Estimates, from a fitted model

For each compound: ML-estimated index n; ML-estimated enthalpy of formation [eV/atom]
Sr3N2 | 2.64 -0.70
NaCdIn2As3O12 | 1.76 -1.70
Cd3Fe2Ge3O12 | 2.06 -1.74
K2CoBr3.29Cl0.71 (space group P4/mmm, tetragonal) | 1.68 -1.53
Rb2MgGaH7 | 1.74 -0.28
Cd0.74Mn0.26Te (space group F-43m, cubic) | 2.69 -0.51
GdBiO3 | 2.28 -2.51
Na0.25Ag0.75MnF3 | 1.56 -2.40